{"compound": "triclinic Be1 Cd4 Cl3 P1 Se2", "space_group": "P1, triclinic", "method": "ML-r²SCAN+rVV10", "bulk modulus K [GPa]": 32.2}
{"compound": "monoclinic Cs2 Hf12 O15", "space_group": "C2/m, monoclinic", "method": "ML-DFT (r2SCAN)", "bulk modulus K [GPa]": 126}
{"compound": "orthorhombic Cu6 O12 Sc2 Ta1", "space_group": "Imm2, orthorhombic", "method": "ML-DFT (r2SCAN)", "bulk modulus K [GPa]": 170}
{"compound": "orthorhombic Co3 Pd1 Y6 Zn2", "space_group": "I222, orthorhombic", "method": "ML-DFT-PBEsol", "bulk modulus K [GPa]": 80}
{"compound": "Ba5PN5", "space_group": "Pbcm", "method": "ML-DFT (r2SCAN)", "bulk modulus K [GPa]": 61}
{"compound": "orthorhombic O1 Sb2 Sr3", "space_group": "Pbam, orthorhombic", "method": "ML-r²SCAN+rVV10", "bulk modulus K [GPa]": 42.1}
{"compound": "trigonal Pb1 Pd5", "space_group": "P-3m1, trigonal", "method": "ML-DFT (r2SCAN)", "bulk modulus K [GPa]": 158}
{"compound": "Bi3MoO7", "space_group": "C2", "method": "ML-r²SCAN+U+rVV10", "bulk modulus K [GPa]": 81}
{"compound": "orthorhombic Au3 Ba1 In5", "space_group": "Cmcm, orthorhombic", "method": "ML-DFT (r2SCAN)", "bulk modulus K [GPa]": 62}
{"compound": "SrCu5Si2", "space_group": "I4/mmm", "method": "ML-DFT (r2SCAN)", "bulk modulus K [GPa]": 97}
{"compound": "tetragonal V4 Zr3", "space_group": "I4/mmm, tetragonal", "method": "ML-DFT (r2SCAN)", "bulk modulus K [GPa]": 98}
{"compound": "tetragonal Cr1 N36 Zr35", "space_group": "P4/mmm, tetragonal", "method": "ML-DFT (r2SCAN)", "bulk modulus K [GPa]": 259}